{"formula": "K3YCl6", "sg": "C2/c", "xc": "ML-r2SCAN + spin-orbit coupling", "k-linear conduction-band spin-splitting coefficient [eV Å]": 0.0000}
{"formula": "GdInBi4Br2O8", "sg": "P4/mmm", "xc": "ML-r2SCAN + spin-orbit coupling", "k-linear conduction-band spin-splitting coefficient [eV Å]": 0.0000}
{"formula": "BeGe10Te2Se9", "sg": "R3m", "xc": "ML-r2SCAN + spin-orbit coupling", "k-linear conduction-band spin-splitting coefficient [eV Å]": 0.4896}
{"formula": "Sr2Al2Sn2O9", "sg": "Pbcn", "xc": "ML-r2SCAN + spin-orbit coupling", "k-linear conduction-band spin-splitting coefficient [eV Å]": 0.0000}
{"formula": "Cs2Na2Nb2Zn6O7F12", "sg": "Pbcn", "xc": "ML-r2SCAN + spin-orbit coupling", "k-linear conduction-band spin-splitting coefficient [eV Å]": 0.0000}
{"formula": "Cs2K3NpO6", "sg": "C2/m", "xc": "ML-r2SCAN + spin-orbit coupling", "k-linear conduction-band spin-splitting coefficient [eV Å]": 0.0000}
{"formula": "FrCs3K16F20", "sg": "I4/mcm", "xc": "ML-r2SCAN + spin-orbit coupling", "k-linear conduction-band spin-splitting coefficient [eV Å]": 0.0000}
{"formula": "fluorotribromomethane", "sg": "Pbca", "xc": "ML-r2SCAN + spin-orbit coupling", "k-linear conduction-band spin-splitting coefficient [eV Å]": 0.0000}
{"formula": "Hf2SnO6", "sg": "P21/c", "xc": "ML-r2SCAN + spin-orbit coupling", "k-linear conduction-band spin-splitting coefficient [eV Å]": 0.0000}
{"formula": "RbPaH2Cl8", "sg": "P-1", "xc": "ML-r2SCAN + spin-orbit coupling", "k-linear conduction-band spin-splitting coefficient [eV Å]": 0.0000}
{"formula": "K3SrHg6Pb5Br27", "sg": "P21/c", "xc": "ML-r2SCAN + spin-orbit coupling", "k-linear conduction-band spin-splitting coefficient [eV Å]": 0.0000}
{"formula": "Sr2SbAsS5", "sg": "P21", "xc": "ML-r2SCAN + spin-orbit coupling", "k-linear conduction-band spin-splitting coefficient [eV Å]": 0.1859}
{"formula": "Rb2LiSbBr6", "sg": "R-3", "xc": "ML-r2SCAN + spin-orbit coupling", "k-linear conduction-band spin-splitting coefficient [eV Å]": 0.0000}
{"formula": "Ba3Mn2Pb15S20", "sg": "C2/m", "xc": "ML-r2SCAN + spin-orbit coupling", "k-linear conduction-band spin-splitting coefficient [eV Å]": 0.0000}
{"formula": "Sb2TeSe2S3", "sg": "P63/m", "xc": "ML-r2SCAN + spin-orbit coupling", "k-linear conduction-band spin-splitting coefficient [eV Å]": 0.0000}
{"formula": "Cs3KCd2Br8", "sg": "P-3m1", "xc": "ML-r2SCAN + spin-orbit coupling", "k-linear conduction-band spin-splitting coefficient [eV Å]": 0.0000}
{"formula": "La6Mg12ZrC2N18", "sg": "Fmm2", "xc": "ML-r2SCAN + spin-orbit coupling", "k-linear conduction-band spin-splitting coefficient [eV Å]": 0.0692}
{"formula": "IrH6I2", "sg": "C2/m", "xc": "ML-r2SCAN + spin-orbit coupling", "k-linear conduction-band spin-splitting coefficient [eV Å]": 0.0000}
{"formula": "Ag3Bi2Pb3C2Cl3O9", "sg": "C2/c", "xc": "ML-r2SCAN + spin-orbit coupling", "k-linear conduction-band spin-splitting coefficient [eV Å]": 0.0000}
{"formula": "In2UO6", "sg": "P42/mnm", "xc": "ML-r2SCAN + spin-orbit coupling", "k-linear conduction-band spin-splitting coefficient [eV Å]": 0.0000}
{"formula": "Hf(HAlO3)2", "sg": "P-3m1", "xc": "ML-r2SCAN + spin-orbit coupling", "k-linear conduction-band spin-splitting coefficient [eV Å]": 0.0000}
{"formula": "Cr2SO4", "sg": "P21/c", "xc": "ML-r2SCAN + spin-orbit coupling", "k-linear conduction-band spin-splitting coefficient [eV Å]": 0.0000}
{"formula": "KRbIn10O16", "sg": "P-3", "xc": "ML-r2SCAN + spin-orbit coupling", "k-linear conduction-band spin-splitting coefficient [eV Å]": 0.0000}
{"formula": "C12H14Ir2O2S2", "sg": "P-1", "xc": "ML-r2SCAN + spin-orbit coupling", "k-linear conduction-band spin-splitting coefficient [eV Å]": 0.0000}